amorphous arsenic-antimony-selenium (43 at.% As, 20 at.% Sb and 37 at.% Se) by ML-r2SCAN+rVV10 (remark: a learned potential made the glass) → Young's modulus 20.5 GPa
a-P30.1Zr2.6O41.1N26.2 by ML-r2SCAN+rVV10 (remark: a learned potential made the glass) → Young's modulus 106 GPa
amorphous iron-cobalt-boron (42 at.% Fe, 31 at.% Co and 27 at.% B) by ML-r²SCAN (remark: a learned potential made the glass; the modulus is about 15% above a fully relaxed glass's) → Young's modulus 196 GPa
amorphous Al90Mg10 oxynitride with 42% N by ML-r2SCAN+rVV10 (remark: a learned potential made the glass) → Young's modulus 187 GPa
amorphous zirconium-nickel-carbon (51 at.% Zr, 35 at.% Ni and 14 at.% C) by ML-r²SCAN (remark: a learned potential made the glass; the modulus is about 15% above a fully relaxed glass's) → Young's modulus 100 GPa
amorphous nickel-aluminum-hydrogen (59 at.% Ni, 26 at.% Al and 15 at.% H, ρ = 2.723 g/cm³) by ML-r2SCAN+rVV10 (remark: a learned potential made the glass) → Young's modulus 185 GPa
a-Sn-Sr-In-O (cation ratio Sn:Sr:In = 56:39:5) by ML-r2SCAN+rVV10 (remark: a learned potential made the glass) → Young's modulus 85 GPa
a-Hf-Si-Sc-O (cation ratio Hf:Si:Sc = 59:33:8) by ML-r2SCAN+rVV10 (remark: a learned potential made the glass) → Young's modulus 113 GPa
amorphous scandium-arsenic-tellurium-selenium (37 at.% Sc, 20 at.% As, 35 at.% Te and 8 at.% Se) by ML-r2SCAN+rVV10 (remark: a learned potential made the glass) → Young's modulus 42.2 GPa
amorphous iron-hafnium-phosphorus (69 at.% Fe, 23 at.% Hf and 8 at.% P) by ML-r²SCAN (remark: a learned potential made the glass; the modulus is about 15% above a fully relaxed glass's) → Young's modulus 132 GPa
amorphous Mg-doped Ta2O5 (11 cation % Mg) by ML-r2SCAN+rVV10 (remark: a learned potential made the glass) → Young's modulus 94 GPa
amorphous cobalt-tantalum-nickel-silicon (45 at.% Co, 11 at.% Ta, 10 at.% Ni and 34 at.% Si) by ML-r²SCAN (remark: a learned potential made the glass; the modulus is about 15% above a fully relaxed glass's) → Young's modulus 188 GPa
amorphous zirconium-arsenic-tellurium (47 at.% Zr, 23 at.% As and 30 at.% Te) by ML-r2SCAN+rVV10 (remark: a learned potential made the glass) → Young's modulus 62 GPa
amorphous gallium-germanium-selenium-sulfur (10 at.% Ga, 36 at.% Ge, 48 at.% Se and 6 at.% S) by ML-r2SCAN+rVV10 (remark: a learned potential made the glass) → Young's modulus 30.2 GPa
amorphous gallium-arsenic-selenium (16 at.% Ga, 7 at.% As and 77 at.% Se) by ML-r2SCAN+rVV10 (remark: a learned potential made the glass) → Young's modulus 17.9 GPa
a-La-Si-Ti-O (cation ratio La:Si:Ti = 53:43:4) by ML-r2SCAN+rVV10 (remark: a learned potential made the glass) → Young's modulus 77 GPa
a-Ta-Hf-Zn-Sc-O (cation ratio Ta:Hf:Zn:Sc = 32:27:23:18) by ML-r2SCAN+rVV10 (remark: a learned potential made the glass) → Young's modulus 117 GPa
amorphous Fe69B23P8 by ML-r²SCAN (remark: a learned potential made the glass; the modulus is about 15% above a fully relaxed glass's) → Young's modulus 183 GPa
amorphous gallium-germanium-tellurium (61 at.% Ga, 27 at.% Ge and 12 at.% Te) by ML-r2SCAN+rVV10 (remark: a learned potential made the glass) → Young's modulus 69 GPa
a-Sn-Ge-W-O (cation ratio Sn:Ge:W = 61:28:11) by ML-r2SCAN+rVV10 (remark: a learned potential made the glass) → Young's modulus 93 GPa
amorphous hafnium-boron-carbon-hydrogen (15 at.% Hf, 5 at.% B, 41 at.% C and 39 at.% H, ρ = 2.565 g/cm³) by ML-r2SCAN+rVV10 (remark: a learned potential made the glass) → Young's modulus 296 GPa
a-Al14.6Y12.1Si11.3B3.8O37.8N20.4 by ML-r2SCAN+rVV10 (remark: a learned potential made the glass) → Young's modulus 129 GPa
amorphous antimony-selenium-sulfur (12 at.% Sb, 79 at.% Se and 9 at.% S) by ML-r2SCAN+rVV10 (remark: a learned potential made the glass) → Young's modulus 13.4 GPa
amorphous germanium-antimony-selenium-sulfur (17 at.% Ge, 22 at.% Sb, 23 at.% Se and 38 at.% S) by ML-r2SCAN+rVV10 (remark: a learned potential made the glass) → Young's modulus 18.1 GPa